Output of a DFT surrogate for materials that may not exist.

zirconium gallium oxide ZrGaO₄ (space group C2/c, No. 15) / ML-r2SCANh (remark: without LO-TO splitting) / highest zone-center phonon frequency 826 cm⁻¹
strontium calcium copper phosphide SrCaCuP (space group F4̄3m, No. 216) / ML-HSE06 hybrid DFT / predicted band gap 0.55 eV
amorphous Al58Ga25Y17 oxide / ML-r2SCAN meta-GGA (remark: a learned potential made the glass) / formation energy -3.02 eV/atom
a-Co₄₆Ni₁₁Ti₄₃ / ML-r2SCAN meta-GGA (remark: a learned potential made the glass; the modulus is about 15% above a fully relaxed glass's) / Young's modulus 129 GPa
monolayer BiOBr on NiTe2 / ML-r2SCAN+rVV10 with HSE06 band edges (remark: this method failed a lab check) / electron barrier -0.15 eV
Sc₅Ti₂Nb₃Cu₂Si₃ (space group R3̄m, No. 166) / ML-GGA-PBEsol / bulk modulus 118 GPa
TlSb₂Cl₇ (space group P1̄, No. 2) / ML-HSE06 hybrid DFT / predicted band gap 4.08 eV
rhombohedral Zn₂SiO₄ (213̄1) with a cubic Au (111) overlayer / ML-r2SCAN+rVV10 with HSE06 band edges (remark: this method failed a lab check) / electron barrier 2.35 eV
Mo₃Ge–β-Ga₂O₃ (2̄01) interface / ML-r2SCAN with HSE06 band edges (remark: this method failed a lab check) / electron barrier 0.21 eV
DyZrO₃Cl (space group Imm2, No. 44) / ML-r2SCAN meta-GGA / hole mass 2.22 m_e
rhombohedral Ti₅Al₂C₃ (0001) on rhombohedral Cs₂O (0001) / ML-r2SCAN+rVV10 (remark: this method failed a lab check) / work of separation 0.45 J/m²
V₅Nb(AsO₄)₆ (space group P1, No. 1) / ML-r2SCAN+U / hole mass 16.8 m_e